Compound & Symmetry & Functional & Distance to the next valence band [eV] \\
\hline
C14H14N2Hg2O5 & C2 & ML-r²SCAN+rVV10 & 0.02 \\